Estimates from a network trained on simulations for known or invented materials (not simulated directly):

[ML-DFT-r2SCAN] BaO6SrTi2 [No. 38], neutral oxygen vacancy, O-rich: energy of formation = 5.54 eV
[ML-r2SCAN+rVV10] BaMg2Se4Zn [No. 63], neutral selenium vacancy, Se-rich: energy of formation = 3.28 eV
[ML-DFT-r2SCAN] Li2Ni3O6 [No. 12], neutral oxygen vacancy, O-rich: energy of formation = 1.66 eV
[ML-DFT-r2SCAN] BiI10O30PrRb4 [No. 5], neutral iodine vacancy, I-rich: energy of formation = 3.34 eV
[ML-DFT-r2SCAN] AlNiSi [No. 62], neutral nickel vacancy, Ni-rich: energy of formation = 1.99 eV
[ML-r2SCAN+U] La11LuO42Te4W4 [No. 1], neutral oxygen vacancy, O-rich: energy of formation = 1.73 eV
[ML-DFT-r2SCAN] CuNa3Nb4O12 [No. 148], neutral oxygen vacancy, O-rich: energy of formation = 5.22 eV
[ML-r2SCAN+rVV10] SbScSe3 [No. 160], neutral scandium vacancy, Sc-rich: energy of formation = 6.52 eV
[ML-DFT-r2SCAN] AuCuGa2Mg2Sc3 [No. 156], neutral scandium vacancy, Sc-rich: energy of formation = 2.33 eV
[ML-DFT-r2SCAN] Zn2AlB2 [Cmmm], neutral Al vacancy, Al-rich: energy of formation = 0.45 eV
[ML-DFT-r2SCAN] Ti6Sn2C [P-3m1], neutral C vacancy, C-rich: energy of formation = 2.62 eV
[ML-DFT-r2SCAN] AgCa2CsNb4O13 [No. 42], neutral oxygen vacancy, O-rich: energy of formation = 4.17 eV
[ML-DFT-r2SCAN] Al8Co8GaSc6 [No. 2], neutral aluminum vacancy, Al-rich: energy of formation = 2.32 eV
[ML-DFT-r2SCAN] N3SbSc3Ti [No. 71], neutral titanium vacancy, Ti-rich: energy of formation = 2.72 eV
[ML-r2SCAN+U] cubic perovskite CuF3K, neutral potassium vacancy, K-rich: energy of formation = 5.50 eV
[ML-r2SCAN+U] Gd2O6Sr3 [No. 139], neutral oxygen vacancy, O-rich: energy of formation = 6.06 eV
[ML-DFT-r2SCAN] Al2LaPd [No. 63], neutral lanthanum vacancy, La-rich: energy of formation = 3.50 eV
[ML-r2SCAN+rVV10] Be11Cd2Sr3Te16 [No. 38], neutral tellurium vacancy, Te-rich: energy of formation = 2.64 eV
[ML-r2SCAN+rVV10] AuGeTe [R-3m], neutral Ge vacancy, Ge-rich: energy of formation = 1.07 eV
[ML-DFT-r2SCAN] CuHg2GaS4 [I-42m], neutral Hg vacancy, Hg-rich: energy of formation = 1.06 eV
[ML-DFT-r2SCAN] Ga2Ir2NiZn3 [No. 2], neutral gallium vacancy, Ga-rich: energy of formation = 1.41 eV
[ML-r2SCAN+rVV10] AgBe2GaSe2S2 [Cm], neutral Se vacancy, Se-rich: energy of formation = 2.10 eV
[ML-DFT-r2SCAN] K6Ba12Ag55Sn3 [C2/m], neutral Ba vacancy, Ba-rich: energy of formation = 2.43 eV
[ML-DFT-r2SCAN] O5TaV [No. 62], neutral oxygen vacancy, O-rich: energy of formation = 4.53 eV
[ML-DFT-r2SCAN] CoFeIr3 [No. 160], neutral cobalt vacancy, Co-rich: energy of formation = 1.71 eV
[ML-r2SCAN+rVV10] HgMg2O2Te [No. 146], neutral tellurium vacancy, Te-rich: energy of formation = 1.21 eV
[ML-DFT-r2SCAN] AlPdRhZn [No. 99], neutral rhodium vacancy, Rh-rich: energy of formation = 1.70 eV
[ML-DFT-r2SCAN] O6Sc2W [No. 19], neutral scandium vacancy, Sc-rich: energy of formation = 13.11 eV
[ML-DFT-r2SCAN] Ca3Ti2O7 [I4/mmm], neutral O vacancy, O-rich: energy of formation = 4.86 eV
[ML-DFT-r2SCAN] CaLaYGe2 [C2/m], neutral Ca vacancy, Ca-rich: energy of formation = 2.17 eV
[ML-DFT-HSE06] In2O16Sr3Ta4 [No. 14], neutral oxygen vacancy, O-rich: energy of formation = 4.92 eV
[ML-DFT-r2SCAN] BiInO3 [No. 15], neutral oxygen vacancy, O-rich: energy of formation = 3.78 eV